# Estimates from a network trained on simulations for known or invented materials

Formula, Space group, Case, Functional, Remark, Result
Cu(111) deposited on fluorite-structured PbF2(110), -, -, ML-r2SCAN+rVV10, this method failed a lab check, W_sep 0.53 J m-2
"Si(100)–RhGa interface, with Se segregation", -, -, ML-r2SCAN with HSE06 band edges, this method failed a lab check, Schottky barrier height for electrons 0.45 eV
Hg2P2O7·2H2O, "P-1, no. 2", Ag substituting for Hg, ML-DD-RSH-CAM, further charges may be stable, (-1/0) defect level above the top of the valence band 2.76 eV
β-Ga1.75In0.25O3/β-Ga1.25Al0.75O3 heterojunction grown on β-Al0.75Ga1.25O3(−201), -, -, an ML model of a dielectric-dependent hybrid+SOC, this method failed a lab check, valence-band edge of β-In0.25Ga1.75O3 above that of β-Al0.75Ga1.25O3 0.32 eV
Au4Cu2In18Sc3Y3, "P4/mmm, no. 123", -, ML-DFT-r2SCAN, -, G 32.5 GPa
NaNiCrF6, P-31c, -, ML-DFT-HSE06, -, predicted energy band gap 5.66 eV
C12F18Se6, "R-3, no. 148", -, ML-r2SCAN+rVV10, -, mh 3.3 mₑ
(001)-oriented SnInNaTeSe6 surface, "C2, no. 5", -, ML-r2SCAN+rVV10, -, surface energy σ 0.23 J m-2
melt-quenched amorphous Si62As4Se34, -, -, ML-r2SCAN+rVV10, a learned potential made the glass, Young's modulus E 48.1 GPa
Y2SiSe, "Pnma, no. 62", -, ML-DFT-r2SCAN, -, B0 74 GPa
GaN(0001)–NiGe interface, -, -, ML-r2SCAN with HSE06 band edges, this method failed a lab check, Schottky barrier height for electrons 1.18 eV
RbPbI3, Cmcm, -, ML-r2SCAN+rVV10, without LO-TO splitting, highest-frequency Γ mode without LO–TO splitting 118 cm-1
MgRb2KH5, "Immm, no. 71", -, ML-DFT-r2SCAN, -, predicted energy band gap 3.20 eV
Tl2KPO4, "Pmn21, no. 31", -, ML-PBE0, -, electronic dielectric constant 3.57
Sr3Mg3Bi4Te6Se6, I41/acd, "interstitial Se, in the growth that favours it most", ML-r2SCAN+rVV10 with HSE06 band edges, further charges may be stable, defect formation enthalpy with the Fermi energy at midgap 1.39 eV
Co3K3CsI10, "Pnma, no. 62", 300 K, ML-r2SCAN+rVV10, -, isotopically pure lattice thermal conductivity 0.256 W/(m K)
rock-salt PaN(100)/D022 NbGa3(101), -, -, ML-r2SCAN+rVV10, this method failed a lab check, W_sep 2.61 J m-2
amorphous Ge29As16Se55, -, -, ML-r2SCAN+rVV10, a learned potential made the glass, Young's modulus E 19.9 GPa
a-Zr53Mo47 (density 2.865 g/cm³), -, -, ML-r2SCAN+rVV10, a learned potential made the glass, energy of formation ΔEf 0.31 eV per atom
1L-TiS3/Pb(100), -, -, ML-r2SCAN+rVV10, -, unrelaxed separation energy per unit area 0.43 J m-2
amorphous Ge30Si14Sb9S34Te13, -, -, an ML model of a learned potential, -, ρ 3.62 g/cm³
(011)-oriented Mg13K3Si2Ge3As10 surface, "P2, no. 3", from the bulk band edges, ML-DFT-HSE06, -, valence band maximum below the vacuum level 3.95 eV
TcTlLiCl6, "P-31c, no. 163", -, ML-DFT-r2SCAN, -, predicted energy band gap 1.78 eV
chalcopyrite CuAlTe2(110) with a trigonal SnS2(0001) overlayer, -, -, ML-r2SCAN+rVV10 with HSE06 band edges, -, valence-band edge of SnS2 above that of CuAlTe2 -1.67 eV